Estimates from a network trained on simulations for materials that may not exist (not simulated directly):

ML-r2SCAN+rVV10 run on a-Ti45Se55 (remark: a learned potential made the glass) finished: ΔE_form = -1.07 eV per atom